Cu6PdSi2 in C2/m by ML-r²SCAN → hyperbolic bandwidth 0.000 eV
Tb₄MgAs₄Se in #82 by ML-r²SCAN → modulus of elasticity 122 GPa
La₂Zn₂N₃ in #12 by ML-r²SCAN → density 7.00 g/cc
cubic ZrRh₃ (100)/rhombohedral ZnSiN₂ (01-12) stack by ML-r²SCAN+rVV10 → shortest distance across the interface 2.10 angstrom
Fe₂AsPSe₂ in #4 by ML-r²SCAN shifted to the HSE06 gap → direct-transition absorption onset at α = 10 × 10⁴ cm⁻¹ 1.89 eV
LiPd in P4/mmm by ML-r²SCAN → interband imaginary permittivity ε″ at 1.5 eV 13.1
NiPt₄Ag in #123 by ML-r²SCAN → ε_2 at 633 nm 20.4
AgGaTeS in #9 by ML-GW (G0W0@r²SCAN) → predicted E_gap with SO coupling 1.63 eV